ML-r²SCAN predicts that Ac4LaAl36Fe7 in P4/n has a volume-normalized absorption cross section of a small nanosphere in water (700–1350 nm) of 3.48 μm²/μm³.

ML-r²SCAN predicts that Zr₆Sn₂C in No. 225 has a volume-normalized absorption cross section of a small nanosphere in water (700–1350 nm) of 5.85 μm²/μm³.

ML-r²SCAN gives NiAlAsO in No. 129 a volume-normalized absorption cross section of a small nanosphere in water (700–1350 nm) of 6.41 μm²/μm³.

ML-r²SCAN predicts that Pt4Ag3Ga in P4/mmm has a volume-normalized absorption cross section of a small nanosphere in water (700–1350 nm) of 5.12 μm²/μm³.

ML-r²SCAN gives Y3Sc4In5PdRh2 in P-3m1 a volume-normalized absorption cross section of a small nanosphere in water (700–1350 nm) of 6.11 μm²/μm³.

ML-r²SCAN gives SrCrAl₄Si₂ in No. 123 a volume-normalized absorption cross section of a small nanosphere in water (700–1350 nm) of 3.80 μm²/μm³.

ML-r²SCAN gives Sr₆Y₂In₃Ag₆Pt₃ in No. 11 a volume-normalized absorption cross section of a small nanosphere in water (700–1350 nm) of 6.58 μm²/μm³.

ML-r²SCAN predicts that Bi₆GeSe₅ in No. 12 has a volume-normalized absorption cross section of a small nanosphere in water (700–1350 nm) of 3.05 μm²/μm³.

ML-r²SCAN predicts that YTeSe in No. 129 has a volume-normalized absorption cross section of a small nanosphere in water (700–1350 nm) of 5.09 μm²/μm³.

ML-r²SCAN predicts that Mg₆RhIn₂ in No. 164 has a volume-normalized absorption cross section of a small nanosphere in water (700–1350 nm) of 3.14 μm²/μm³.

ML-r²SCAN gives Ba₂Al₄Fe₆H₅ in No. 164 a volume-normalized absorption cross section of a small nanosphere in water (700–1350 nm) of 6.67 μm²/μm³.

ML-r²SCAN gives MgRh₆Si₄ in No. 187 a volume-normalized absorption cross section of a small nanosphere in water (700–1350 nm) of 4.91 μm²/μm³.